Machine-learning estimates for materials that may not exist (not simulated directly).

Task: estimate the ML-DFT (r2SCAN) result for the orthorhombic Zr₃S (023) surface (Cmcm, no. 63).
Answer: work function 3.69 eV